Approximate values from a learned model for known or invented materials:

We ran ML-r2SCAN+rVV10 on orthorhombic ZrSi2(021) on top of rhombohedral TiNb3O6(10-11) (remark: this method failed a lab check) and found that its work of separation is 1.30 J/m². When cubic Au(111) on top of trigonal BaMg2Bi2(10-11) is calculated with ML-r2SCAN+rVV10 (remark: this method failed a lab check), the work of separation is 1.23 J/m². When monoclinic Cu6Sn5(001) on top of monoclinic Ga2O3(100) is calculated with ML-r2SCAN+rVV10 (remark: this method failed a lab check), the work of separation is 0.60 J/m². When monoclinic BiVO4(010) on top of cubic LiCl(100) is calculated with ML-r2SCAN+rVV10 (remark: this method failed a lab check), the work of separation is 0.70 J/m². When monoclinic ZrTe3(10-1) on top of rhombohedral B13C2(01-12), coincidence cell 3 is calculated with ML-r2SCAN+rVV10 (remark: this method failed a lab check), the work of separation is 1.61 J/m². When trigonal Nd2O2Se(0001) on top of orthorhombic Sr2PdO3(001) is calculated with ML-r2SCAN+rVV10 (remark: this method failed a lab check), the work of separation is 0.83 J/m². We ran ML-r2SCAN+rVV10 on Fm-3m SrCl2(110) on P63mc MoN(11-20), fit 2 (remark: this method failed a lab check) and found that its work of separation is 0.82 J/m². When hexagonal K3Bi(10-11) on top of tetragonal AgGaSe2(103) is calculated with ML-r2SCAN+rVV10 (remark: this method failed a lab check), the work of separation is 1.01 J/m². When P42/mnm SnO2(100) on Cmcm InPO4(010) is calculated with ML-r2SCAN+rVV10 (remark: this method failed a lab check), the work of separation is 1.16 J/m². When TaN(10-10) [P-6m2] on top of orthorhombic PdF4(100) is calculated with ML-r2SCAN+rVV10 (remark: this method failed a lab check), the work of separation is 1.94 J/m². When I4/mmm Th2N2Te(101) on R-3m Ba2PCl(01-12), fit 2 is calculated with ML-r2SCAN+rVV10 (remark: this method failed a lab check), the work of separation is 0.77 J/m². We ran ML-r2SCAN+rVV10 on cubic TlCl(100) on top of tetragonal PtS(100) (remark: this method failed a lab check) and found that its work of separation is 0.74 J/m². We ran ML-r2SCAN+rVV10 on cubic TmMg(100) on top of cubic Mg2Sn(111) (remark: this method failed a lab check) and found that its work of separation is 1.55 J/m². When cubic CdO(100) on top of orthorhombic PbZrO3(001) is calculated with ML-r2SCAN+rVV10 (remark: this method failed a lab check), the work of separation is 1.87 J/m². When cubic YP(100) on top of cubic Fe(110) is calculated with ML-r2SCAN+rVV10 (remark: this method failed a lab check), the work of separation is 2.42 J/m². We ran ML-r2SCAN+rVV10 on hexagonal MoP(10-11) on top of cubic Mg3P2(110) (remark: this method failed a lab check) and found that its work of separation is 1.86 J/m².